## R-3m BaSiF6(11-20) on P63/mmc MoSe2(0001)
ML-r2SCAN+rVV10 with HSE06 band edges results
E_v(BaSiF6) - E_v(MoSe2): -5.05 eV

## Bi12SiO20 (100)/Sb2S3 (100) heterostructure
ML-r2SCAN+rVV10 with HSE06 band edges results
E_v(Bi12SiO20) - E_v(Sb2S3): -1.13 eV

## P63mc MgTe(10-10) on Fm-3m Tl2PtCl6(111)
ML-r2SCAN+rVV10 with HSE06 band edges results
E_v(MgTe) - E_v(Tl2PtCl6): 1.54 eV

## hexagonal BN (0001)/RbSmS2 (0001) heterostructure
ML-r2SCAN+rVV10 with HSE06 band edges results
remark: 4f levels left out
E_v(BN) - E_v(RbSmS2): -4.34 eV